Estimated by a model fitted to DFT

β-Ga2O3 in C2/m, B on Ga's site next to C on O's site by surrogate HSE06 -> complex binding energy (positive = bound) for B_{Ga}^{0} + C_{O}^{0} → (B_{Ga}–C_{O})^{0} 0.41 eV
alpha-Al2O3, interstitial oxygen next to a sulfur dopant on an oxygen site by ML-estimated HSE06 -> complex binding energy (positive = bound) for S_{O}^{+} + O_{i}^{0} → (S_{O}–O_{i})^{+} 1.6 eV
4H-SiC, nickel at an interstitial site next to a gold dopant on a silicon site by surrogate HSE06 -> complex binding energy (positive = bound) for Au_{Si}^{-} + Ni_{i}^{+} → (Au_{Si}–Ni_{i})^{0} 1.67 eV
zinc-blende GaAs in F-43m, Se on As's site next to interstitial Cl by ML-estimated HSE06 -> complex binding energy (positive = bound) for Se_{As}^{+} + Cl_{i}^{+} → (Se_{As}–Cl_{i})^{2+} -0.15 eV
diamond cubic Si in Fd-3m, P on Si's site next to interstitial Li by ML-estimated HSE06 -> complex binding energy (positive = bound) for neutral pair from neutral constituents -0.01 eV
monoclinic HfO2 in P21/c, Be on Hf's site next to Mg on Hf's site by ML-HSE06 -> complex binding energy (positive = bound) for Be_{Hf}^{0} + Mg_{Hf}^{0} → (Be_{Hf}–Mg_{Hf})^{0} 1.46 eV
α-quartz SiO2, chromium at an interstitial site next to beryllium at an interstitial site by surrogate HSE06 -> complex binding energy (positive = bound) for neutral pair from neutral constituents 0.89 eV
HfZrO4 in Pc, silicon dopant on an oxygen site next to a fluorine dopant on an oxygen site, an ordered alloy by ML-estimated HSE06 -> complex binding energy (positive = bound) for neutral pair from neutral constituents 2.26 eV
wurtzite AlN in P63mc, Fe on Al's site next to interstitial Li by ML-predicted HSE06 -> complex binding energy (positive = bound) for Fermi level at the conduction band minimum 1 eV
wurtzite GaN, lithium at an interstitial site next to an yttrium dopant on a gallium site by ML-predicted HSE06 -> complex binding energy (positive = bound) for Y_{Ga}^{0} + Li_{i}^{+} → (Y_{Ga}–Li_{i})^{+} 0.11 eV
monoclinic ZrO2 in P21/c, Nb on Zr's site next to W on Zr's site by estimated HSE06 -> complex binding energy (positive = bound) for Nb_{Zr}^{+} + W_{Zr}^{0} → (Nb_{Zr}–W_{Zr})^{+} 0.08 eV